Machine-learning estimates, not calculations

{"formula": "NaTmS2(10-14) [R-3m] with a LuS(100) [Fm-3m] overlayer", "xc": "ML-r2SCAN+rVV10", "remark": "this method failed a lab check: work of separation", "work of separation [J m-2]": 1.04}